Estimates, from a fitted model

For each compound: ML-estimated in-plane lattice constant [nm]; ML-estimated room-temperature thermal conductivity [W m⁻¹ K⁻¹]; ML-estimated bulk modulus B [GPa]
Sr9LiMnP7O28 (#161): 1.046 1.83 89
CeCo9P2.8Si1.2 (#140): 0.803 3.14 174
Ce3C29Ge4Fe10 (#129): 0.5762 10.1 132
ordered Rb0.5Li0.5Cl (#129): 0.5467 1.31 20.3
YbNaN (#189): 0.4891 3.95 61
Sm2Pd6Si3 (#189): 0.796 10.9 132
RbTbTe2 (R-3m): 0.4501 1.54 29.4
Na3Ba3GaP4 (P63mc): 0.943 1.30 37.6
NdSi2Ti2 (#139): 0.4186 16.5 100
ordered Zr1.5Ti0.5As (#107): 0.4410 12.5 128
Hf2Dy2S7 (Fm-3m): 0.969 1.04 86
PtSnTe (#198): 0.649 4.01 127
GaP0.8Tl0.2 (#216): 0.777 3.54 68
YAl2.71Ge0.29 (#194): 0.738 24.3 82
Eu0.58Ti0.42N (#225): 0.5036 4.89 158
TlMnC3N3 (#225): 0.832 2.05 29.3
Zr9O4Ni (P63/mmc): 0.734 7.4 157
CaNiPt3O8 (#166): 0.5985 6.6 92
Zr6N2S (#136): 0.676 10.9 157
Yb2S2Al (#136): 0.6222 1.99 65
RbHgPS4 (#82): 0.728 0.68 20.2
Co2SiAg (#225): 0.5503 50 185
Li2.4Cu0.6PS4 (#121): 0.640 1.86 47.5
BaGa2Ir3 (P6/mmm): 0.5806 12.9 147